Estimated by a model fitted to DFT

estimated r2SCAN+rVV10 gives the cubic VN(100)/cubic Ge(100) interface (remark: this method failed a lab check: work of separation) a W_sep of 1.53 J m-2.